Surrogate-model predictions

We ran ML-estimated r2SCAN+rVV10 on a film of ZrNi$_3$(0001) (P6$_3$/mmc) on TbMg(110) (Pm$\bar{3}$m) and found that its W$_{sep}$ is 2.98 J m-2. We ran ML-estimated r2SCAN+rVV10 on a film of NbRu(101) (P4/mmm) on Cr$_2$AlC(10$\bar{1}$0) (P6$_3$/mmc) and found that its W$_{sep}$ is 3.36 J m-2. When a film of ScGe$_2$(010) (Cmcm) on PbSb$_2$O$_6$(10$\bar{1}$2) (P$\bar{3}$1m) is calculated with ML-estimated r2SCAN+rVV10 (remark: this method failed a lab check: work of separation), the W$_{sep}$ is 2.89 J m-2. When a film of TaSi$_2$(10$\bar{1}$1) (P6$_4$22) on TaNi$_3$(010) (Pmmn) is calculated with ML-estimated r2SCAN+rVV10, the W$_{sep}$ is 5.29 J m-2. When a film of Y$_4$C$_5$(100) (Pbam) on RbHoSe$_2$(0001) (R$\bar{3}$m) is calculated with ML-estimated r2SCAN+rVV10 (remark: this method failed a lab check: work of separation), the W$_{sep}$ is 0.39 J m-2. We ran ML-estimated r2SCAN+rVV10 on a film of TiB(001) (Pnma) on SrHBr(001) (P4/nmm) (remark: this method failed a lab check: work of separation) and found that its W$_{sep}$ is 0.69 J m-2. When a film of NdCd(111) (Pm$\bar{3}$m) on HfSe$_2$(0001) (P$\bar{3}$m1) is calculated with ML-estimated r2SCAN+rVV10 (remark: this method failed a lab check: work of separation), the W$_{sep}$ is 1.36 J m-2. We ran ML-estimated r2SCAN+rVV10 on a film of CuAlO$_2$(01$\bar{1}$2) (R$\bar{3}$m) on SrHCl(001) (P4/nmm) and found that its W$_{sep}$ is 0.38 J m-2. When a film of Sr$_2$Ge(100) (Pnma) on GaN(10$\bar{1}$0) (P6$_3$mc) is calculated with ML-estimated r2SCAN+rVV10, the W$_{sep}$ is 1.58 J m-2. When a film of BaNbO$_3$(100) (Pm$\bar{3}$m) on ZrRh$_3$(111) (Pm$\bar{3}$m) is calculated with ML-estimated r2SCAN+rVV10, the W$_{sep}$ is 2.74 J m-2. We ran ML-estimated r2SCAN+rVV10 on a film of LiPb(01$\bar{1}$2) (R$\bar{3}$m) on WC(10$\bar{1}$0) (P$\bar{6}$m2) and found that its W$_{sep}$ is 1.76 J m-2. When a film of Ti$_3$Al(0001) (P6$_3$/mmc) on Li(111) (Im$\bar{3}$m) is calculated with ML-estimated r2SCAN+rVV10, the W$_{sep}$ is 1.95 J m-2. When Ni(111) on Mo-terminated A15-type Mo$_3$Si(110) is calculated with ML-estimated r2SCAN+rVV10 (remark: this method has passed no lab check, and failed one on pairs that react), the W$_{sep}$ is 4.48 J m-2. When P63/mmc Ru(10-10) on Pnna SnWO4(010) is calculated with ML-estimated r2SCAN+rVV10 (remark: this method failed a lab check: work of separation), the W$_{sep}$ is 1.33 J m-2. We ran ML-estimated r2SCAN+rVV10 on a film of WC(10$\bar{1}$0) (P$\bar{6}$m2) on HfB$_2$(11$\bar{2}$0) (P6/mmm) and found that its W$_{sep}$ is 4.38 J m-2. When a film of Mo(100) (Im$\bar{3}$m) on CuFeO$_2$(01$\bar{1}$2) (R$\bar{3}$m) is calculated with ML-estimated r2SCAN+rVV10 (remark: this method failed a lab check: work of separation), the W$_{sep}$ is 2.51 J m-2.